# Learned estimates of DFT results (not simulated directly)

Ti$_{4}$Te$_{2}$C$_{4}$S$_{3}$ (space group P$\bar{6}$m2)
functional: ML-r²SCAN
net magnetic moment μ: 0.000 μB/atom

RuIn₃Tl₃KF₁₆ (space group P1̄)
functional: ML-r²SCAN
m$_{e}$* along c: 16.2 m_e

TlUH₂Cl₈ (space group P1̄)
functional: ML-r2SCAN+rVV10 shifted to the HSE06 gap
589 nm birefringence: 0.102

LaCuAuZn (space group F-43m)
functional: ML-r²SCAN
spectral reflectance R(λ) at 633 nm: 69.6 %

RuRhZnGe (space group F$\bar{4}$3m)
functional: ML-r²SCAN
calculated density: 10.7 g/cc

Sc$_{2}$Zn$_{2}$In$_{2}$AsN$_{7}$ (space group Cmc2$_{1}$), at 300 K
functional: ML-r²SCAN
percentage contribution of four-phonon processes to the scattering of heat-carrying phonons: 4.87

IrCu$_{3}$O$_{8}$ (space group Cm)
functional: ML-r2SCAN+U
volume dependence of the magnetic moment, ∂ln m/∂ln V: 0.78

K$_{3}$Tl$_{3}$CaBr$_{8}$ (space group R$\bar{3}$m)
functional: ML-r2SCAN+rVV10 shifted to the HSE06 gap
limiting efficiency of a 0.5-micrometre-thick solar cell based on the direct absorption spectrum: 0.0 %

Y$_{2}$Ni$_{6}$P$_{3}$ (space group P$\bar{6}$2m)
functional: ML-r²SCAN
remark: probably metallic, and in good metals electrons carry most of the heat
κ$_{min}$: 1.27 W/(m K)

Ca$_{4}$Sn$_{2}$N (space group I4$_{1}$/amd)
functional: ML-r²SCAN
interconnect figure of merit ρλ: 40.7 ×10⁻¹⁶ Ω m²

BaCuSeF (space group P4/nmm), (1 0 2) surface
functional: ML-r²SCAN
predicted band gap at the surface: 1.55 eV

LaYCu$_{4}$ (space group F$\bar{4}$3m)
functional: ML-r²SCAN
interband ε$_{2}$ at 0.75 eV: 64

V$_{4}$RhRu$_{3}$ (space group Pmmm)
functional: ML-r²SCAN
spin polarization ratio at the Fermi level: 64 %

CuSnCoO3 (space group P4/nmm)
functional: ML-r2SCAN+U
calculated density: 6.37 g/cc

Ba6Ta3Al4Ni18 (space group Immm)
functional: ML-r²SCAN
wavelength at the reflectance minimum: 470 nm

Rb2MnSnCl6 (space group Fm-3m)
functional: ML-r2SCAN+U+rVV10
ΔE to next CB (same spin): 0.32 eV